Q: What does ML-r2SCAN give for Pd₂NdSi₂ (P4/nmm)?
A: The Im ε_inter at ħω = 0.75 eV is 36.9.

Task: estimate the ML-r2SCAN result for BaCa5Ag6 (Cmmm).
Answer: Im ε_inter at ħω = 0.75 eV 10.9

Q: What does ML-r2SCAN give for Ge₃Sb₇Ir₃ (P4mm)?
A: The Im ε_inter at ħω = 0.75 eV is 14.2.

Task: estimate the ML-r²SCAN+rVV10 result for Pd₄VZrS₆ (Imm2).
Answer: Im ε_inter at ħω = 0.75 eV 13.3

Task: estimate the ML-r2SCAN result for RhZr (Immm).
Answer: Im ε_inter at ħω = 0.75 eV 39.2

Task: estimate the ML-r2SCAN result for LiNi2Cu2 (P4/nmm).
Answer: Im ε_inter at ħω = 0.75 eV 47.1

Q: What does ML-r2SCAN give for Al₂GaNi₈ (P1̄)?
A: The Im ε_inter at ħω = 0.75 eV is 50.1.

Task: estimate the ML-r2SCAN result for Y2Zn3Ag3Au2 (Cmcm).
Answer: Im ε_inter at ħω = 0.75 eV 68

Task: estimate the ML-r2SCAN result for LaCo6Ge3Sb (P-6m2).
Answer: Im ε_inter at ħω = 0.75 eV 38.7

Q: What does ML-r2SCAN give for Zn₈Al₄Mg (C2/m)?
A: The Im ε_inter at ħω = 0.75 eV is 119.

Task: estimate the ML-r2SCAN result for Zr3ZnN (Cmcm).
Answer: Im ε_inter at ħω = 0.75 eV 25.8

Q: What does ML-r2SCAN give for PtMn₇ (P4/mmm)?
A: The Im ε_inter at ħω = 0.75 eV is 27.1.

Q: What does ML-r2SCAN give for Au₂Cu₅Rh (I4/mmm)?
A: The Im ε_inter at ħω = 0.75 eV is 58.

Task: estimate the ML-r2SCAN result for Co₄Ga₄Sc₂GeC (P4/mmm).
Answer: Im ε_inter at ħω = 0.75 eV 38.7

Task: estimate the ML-r2SCAN result for Ga₃AuRhSc₃Ge (P6̄).
Answer: Im ε_inter at ħω = 0.75 eV 27.1

Q: What does ML-r2SCAN give for W2AlCo (Fm-3m)?
A: The Im ε_inter at ħω = 0.75 eV is 39.8.

Task: estimate the ML-r²SCAN+rVV10 result for Ca3AuSn3Sb2 (P-62m).
Answer: Im ε_inter at ħω = 0.75 eV 31.9

Task: estimate the ML-r2SCAN result for Pt₂Ho₅Te₂ (Pbam).
Answer: Im ε_inter at ħω = 0.75 eV 31.0

Q: What does ML-r2SCAN give for Pt₂Y₃Si₂ (Cmcm)?
A: The Im ε_inter at ħω = 0.75 eV is 34.5.

Q: What does ML-r2SCAN give for Ga₃Zr₂ (Fdd2)?
A: The Im ε_inter at ħω = 0.75 eV is 32.0.

Task: estimate the ML-r2SCAN result for Sc4Mg3Ru (P4/mmm).
Answer: Im ε_inter at ħω = 0.75 eV 39.1

Q: What does ML-r2SCAN give for Au₄Ir₆Cu₆Mg (P4/mmm)?
A: The Im ε_inter at ħω = 0.75 eV is 79.

Q: What does ML-r2SCAN give for AlCoPt8Rh6 (P-1)?
A: The Im ε_inter at ħω = 0.75 eV is 109.

Task: estimate the ML-r2SCAN result for Ga₇InLa₈Ca₁₆Sb₈ (P4/mmm).
Answer: Im ε_inter at ħω = 0.75 eV 16.3

Task: estimate the ML-r2SCAN result for Y₃MoCa₄ (Pmm2).
Answer: Im ε_inter at ħω = 0.75 eV 41.0

Task: estimate the ML-r2SCAN result for TiZr₃Si₄ (Pm).
Answer: Im ε_inter at ħω = 0.75 eV 51.0

Task: estimate the ML-r2SCAN result for SrAlZnCu2 (P4/mbm).
Answer: Im ε_inter at ħω = 0.75 eV 43.4

Q: What does ML-r2SCAN give for Mg2IrPt2Rh3 (P-6m2)?
A: The Im ε_inter at ħω = 0.75 eV is 76.

Q: What does ML-r2SCAN give for Al₃In₂PtNi₃ (P6̄2m)?
A: The Im ε_inter at ħω = 0.75 eV is 41.2.

Task: estimate the ML-r2SCAN result for Sr4MgSn3 (I4/mcm).
Answer: Im ε_inter at ħω = 0.75 eV 7.6

Q: What does ML-r2SCAN give for Pd₅YCaAs₂ (P4/mmm)?
A: The Im ε_inter at ħω = 0.75 eV is 39.2.

Q: What does ML-r2SCAN give for Be₂Ti₅B₈ (P2/m)?
A: The Im ε_inter at ħω = 0.75 eV is 30.9.